Learned estimates of DFT results (not calculations).

Calculations on Ba2SrSi4 (space group P42/mnm) with ML-r2SCAN yield an intraband plasma frequency of 1.7 eV.